Estimates, from a fitted model

ML-estimated microhardness [GPa]:
Ta<sub>0.03</sub>V<sub>0.97</sub>, 2.19
Ba0.99Ag0.01GdCuTe3, 1.72
SrC, 2.94
Nb2C, 9.7
monoclinic BiB<sub>5</sub>O<sub>9</sub> (P2<sub>1</sub>/c), 6.3
Co<sub>0.74</sub>Cr<sub>1.26</sub>FeGe, 6.2
SbIr, 5.7
NbCoNi, 9.7
SCCl, 0.83
Zr<sub>3</sub>Ge, 8.3
GaCd, 0.80
Sc<sub>2</sub>NiAg<sub>5</sub>O, 3.28
Dy<sub>3</sub>La<sub>5</sub>O<sub>12</sub>, 6.7
TaGa<sub>4</sub>, 4.31
cubic Ti<sub>0.77</sub>W<sub>0.23</sub>C (Fm-3m), 34.1
Pm-3m SrZrSe3, 2.30
TiIrRhFe, 4.37
Si<sub>0.9</sub>C<sub>0.1</sub>, 11.4
BaCdSi, 2.61
Yb2Sn2Se7, 2.20
trigonal Co<sub>1.22</sub>S<sub>1.6</sub>Se<sub>0.4</sub> (P-3m1), 6.2
FeBi<sub>2</sub>Se<sub>4</sub>, 1.25
YPt<sub>3</sub>Si, 6.4
YMn4Co, 6.0